# Neural-network predictions for real and hypothetical materials

With ML-r2SCAN+rVV10, we obtain for MnCo₁₀Al₉ (P1) an estimated Eg of 0.00 eV.
Calculations on CaMnWSe₆ (P2₁/c) with ML-r2SCAN+U yield an estimated Eg of 0.19 eV.
Calculations on Li₂LuAg₂Te₄ (P3̄m1) with ML-optB86b-vdW yield an estimated Eg of 0.00 eV.
Calculations on Li₃ReZn₄ (P2/c) with ML-r²SCAN yield an estimated Eg of 0.00 eV.
With ML-r²SCAN, we obtain for IrAl4Cu5 (P4/mmm) an estimated Eg of 0.00 eV.
Calculations on Zn₂PdO₄ (Imma) with ML-r²SCAN yield an estimated Eg of 0.42 eV.
Calculations on Os₅PtSi₄ (P6̄m2) with ML-r²SCAN yield an estimated Eg of 0.00 eV.
With ML-r²SCAN, we obtain for V7Pt (Im-3m) an estimated Eg of 0.00 eV.
Calculations on Y₃Zn₅Ni₆Au (P4̄m2) with ML-r²SCAN yield an estimated Eg of 0.00 eV.
With ML-r²SCAN, we obtain for Ba₃P (Pnma) an estimated Eg of 0.00 eV.
With ML-r2SCAN+rVV10, we obtain for Mg2ZnS3 (Cmc21) an estimated Eg of 3.71 eV.
Calculations on Fe4Ga3 (R-3m) with ML-r²SCAN yield an estimated Eg of 0.00 eV.